compound & space group & case & theory & work function [eV] \\
\hline
Na2Rh12Sb7 & P-6 & (10-10) surface & ML-r2SCAN meta-GGA & 4.1 \\
Fe$_5$Ge$_6$Hf$_2$Tc$_3$(0001) & R-3m, No. 166 & - & ML-r2SCAN meta-GGA & 4.7 \\
Ga$_2$IrLaSn(100) & P4/nmm, No. 129 & - & ML-r2SCAN meta-GGA & 4.0 \\
LaSc(100) & Pnma, No. 62 & - & ML-r2SCAN meta-GGA & 2.8 \\
BCoNb(001) & Pmmn, No. 59 & - & ML-r2SCAN meta-GGA & 4.4 \\
RhVSe2 & P21/m & (001) surface & ML-r2SCAN+rVV10 & 5.1 \\
Rh3Ga5 & P-1 & (001) surface & ML-r2SCAN meta-GGA & 4.5 \\
H$_2$Sc(111) & Fm-3m, No. 225 & - & ML-r2SCAN meta-GGA & 3.1 \\
Fe$_4$IrZn(001) & P4/mmm, No. 123 & - & ML-r2SCAN meta-GGA & 4.1 \\
N$_6$Sc$_2$SmTa$_3$(0001) & P6$_3$/mcm, No. 193 & - & ML-r2SCAN meta-GGA & 3.1 \\
Y4Te5S & Fm-3m & (100) surface & ML-RPBE & 4.5 \\
LuRu$_4$WZr$_2$(221) & P4/mmm, No. 123 & - & ML-r2SCAN meta-GGA & 3.6 \\